Q: What does ML-DFT (r2SCAN) give for indium on a-Al2O3, interfacial oxygen 2 nm⁻² (remark: a learned potential made the glass; this method failed a lab check)?
A: The effective work function is 4.49 eV.

Q: What does ML-hybrid DFT (HSE06) give for C10H6CdN12 (No. 141)?
A: The estimated band gap is 4.68 eV.

Q: What does ML-r²SCAN with hybrid band edges give for an a-Al0.9Sc0.1O1.5/monolayer molybdenum disulfide stack (remark: a learned potential made the glass; this method failed a lab check)?
A: The electron barrier is 2.35 eV.

Task: estimate the ML-DFT (r2SCAN) result for the (011) surface of BiAl2O5 (P21).
Answer: surface energy 1.06 J/m²

Q: What does ML-r²SCAN+rVV10 give for Ac2Bi5La3Mg5Sn5 (No. 71)?
A: The energy of formation is -0.71 eV per atom.

Q: What does an ML model of a learned potential give for amorphous 78SiO2–22SrO (mol%)?
A: The density is 2.74 g/cm³.

Q: What does ML-r²SCAN+rVV10 give for H4LiO5PZr2 (No. 44)?
A: The mean electron mass is 1.62 electron masses.

Q: What does ML-DFT (r2SCAN) give for an isolated Ru impurity in Hf (No. 194)?
A: The heat of solution from its element is 0.50 eV.